Estimated by a model fitted to DFT

Formula, Functional, Remark, Work of separation per unit area [J/m2]
I4/mcm Ni2B (101) deposited on R-3c AlF3 (10-11), estimated r²SCAN+rVV10, this method failed a lab check: work of separation, 0.6
P-3m1 Mg3Sb2 (01-11) deposited on R-3m KNdTe2 (10-11), estimated r²SCAN+rVV10, -, 0.68
P63/mmc Ti2GaN(0001) on I4/mmm SrGa4(103), estimated r²SCAN+rVV10, -, 3.12
P6_3/mmc Zr2InN (0001) deposited on Pm-3m MgAu (111), estimated r²SCAN+rVV10, -, 3.11
Pm-3m VIr3 (111) deposited on Pnma BaI2 (001), estimated r²SCAN+rVV10, this method failed a lab check: work of separation, 0.78
P6_3/mmc CaIn2P2 (0001) deposited on I-42d AgInS2 (101), estimated r²SCAN+rVV10, -, 1.4
P6/mmm BaAg5(10-10) on R-3m RbLuS2(10-14), estimated r²SCAN+rVV10, this method failed a lab check: work of separation, 0.62
I4_1/amd Mo2N (100) deposited on Cmcm NiB (010), estimated r²SCAN+rVV10, -, 4.13